Estimated by a model fitted to DFT

| Crystal | Space group | System | Method | Remark | Result |
|---|---|---|---|---|---|
| litharge-type SnO | - | Cd_Sn-Ti_Sn complex | estimated HSE06 | - | binding energy with pair and constituents neutral 0.09 eV |
| ZnTe | F-43m | vacancy-mediated As_Te (V_Te partner) carrying total charge +1, zinc-blende | ML-r2SCAN | - | hopping barrier for long-range diffusion 1.62 eV |
| silicon | - | diffusing Ru interstitials carrying total charge +2 | surrogate r2SCAN | - | kinetic barrier to long-range diffusion 1.2 eV |
| wurtzite BeO | - | C atom occupying an O site next to a La atom occupying a Be site | surrogate HSE06 | shallow levels aren't counted | +4/+3 level relative to the VBM 0.8 eV |